ML-DFT-r2SCAN gives SiNi$_{9}$Al$_{2}$ (P4/mmm) a bulk modulus of 213 GPa.
ML-DFT-r2SCAN predicts that Ti$_{5}$Mo$_{2}$Zn$_{2}$C$_{6}$ (P-3m1) has a bulk modulus of 203 GPa.